Neural-network predictions for known or invented materials.

With ML-r²SCAN shifted to the HSE06 gap, we obtain for Ag7FrS4 (space group Pmmn) an optical absorption coefficient for vertical transitions at a wavelength of 589 nm of 5.8 per μm.

Calculations on CaMgZn3F10 (space group C2/m) with ML-r²SCAN shifted to the HSE06 gap yield an optical absorption coefficient for vertical transitions at a wavelength of 589 nm of 0.0 per μm.

Calculations on AlCuF6 (space group R-3) with ML-r²SCAN shifted to the HSE06 gap yield an optical absorption coefficient for vertical transitions at a wavelength of 589 nm of 0.0 per μm.

Calculations on C18H16N2O2Se2 (space group P-1) with ML-r²SCAN+rVV10 shifted to the HSE06 gap yield an optical absorption coefficient for vertical transitions at a wavelength of 589 nm of 0.0 per μm.

Calculations on I4InPm (space group C2/m) with ML-r²SCAN+rVV10 shifted to the HSE06 gap yield an optical absorption coefficient for vertical transitions at a wavelength of 589 nm of 0.2 per μm.

Calculations on H32O4S16 (space group P-1) with ML-r²SCAN+rVV10 shifted to the HSE06 gap yield an optical absorption coefficient for vertical transitions at a wavelength of 589 nm of 0.0 per μm.

Calculations on C14H28Ge2O4 (space group P-1) with ML-r²SCAN+rVV10 shifted to the HSE06 gap yield an optical absorption coefficient for vertical transitions at a wavelength of 589 nm of 0.0 per μm.

With ML-r²SCAN+rVV10 shifted to the HSE06 gap, we obtain for BCl6K3 (space group P2_1/c) an optical absorption coefficient for vertical transitions at a wavelength of 589 nm of 0.0 per μm.

Calculations on YSb2O4Cl (space group P4/mmm) with ML-r²SCAN shifted to the HSE06 gap yield an optical absorption coefficient for vertical transitions at a wavelength of 589 nm of 0.1 per μm.

With ML-r²SCAN+rVV10 shifted to the HSE06 gap, we obtain for Bi3InS6 (space group Cmc2_1) an optical absorption coefficient for vertical transitions at a wavelength of 589 nm of 0.7 per μm.

With ML-r²SCAN+U shifted to the HSE06 gap, we obtain for Co3V(AsO4)4 (space group Pm) an optical absorption coefficient for vertical transitions at a wavelength of 589 nm of 0.1 per μm.

With ML-r²SCAN+rVV10 shifted to the HSE06 gap, we obtain for Cl4GaSc (space group C2/m) an optical absorption coefficient for vertical transitions at a wavelength of 589 nm of 0.0 per μm.

Calculations on CdCl2O2 (space group P2/c) with ML-r²SCAN+U+rVV10 shifted to the HSE06 gap yield an optical absorption coefficient for vertical transitions at a wavelength of 589 nm of 0.0 per μm.

Calculations on S3Th (space group Cmcm) with ML-r²SCAN+rVV10 shifted to the HSE06 gap yield an optical absorption coefficient for vertical transitions at a wavelength of 589 nm of 0.1 per μm.

Calculations on Cs2Hf6O13 (space group C2/m) with ML-r²SCAN shifted to the HSE06 gap yield an optical absorption coefficient for vertical transitions at a wavelength of 589 nm of 0.0 per μm.

With ML-r²SCAN shifted to the HSE06 gap, we obtain for CaO12S3Zr (space group R3c) an optical absorption coefficient for vertical transitions at a wavelength of 589 nm of 0.0 per μm.